Estimates, from a fitted model

Columns: ML-estimated elastic constant C11 [GPa]; ML-estimated enthalpy of formation [eV per atom]; ML-estimated point of fusion [K]; ML-estimated bulk modulus [GPa]
zirconium germanide ZrGe3 is 188 -0.53 1415 110
Gd4TiS3O5 is 186 -3.24 2032 110
ErZn13 intermetallic is 162 -0.20 1019 90
Ag0.97Au0.03 intermetallic is 128 0.00 1194 110
Rb2SeBr6 is 22.1 -1.03 875 16
europium barium oxide Eu0.96Ba0.04O is 185 -3.14 2340 110
Zn0.2Cd0.8P is 110 -0.20 1033 68
GdCu2In2 intermetallic [I4/mmm] is 122 -0.35 1246 79
Fe0.61Cu0.39 is 187 0.08 1325 130
Re0.3Os0.7 intermetallic is 701 -0.11 3161 400
MnNbTe is 185 -0.38 1681 100
CeCoAl intermetallic is 116 -0.49 1264 71
yttrium scandium hydride Y0.9Sc0.1H3 is 151 -0.62 1325 77
Ge0.91Sn0.09 [P63/mmc] is 121 0.00 868 71
EuMnV2Na2Te8 is 43.6 -0.73 925 24
Ba3Fe6BAsO12 is 134 -2.11 1502 90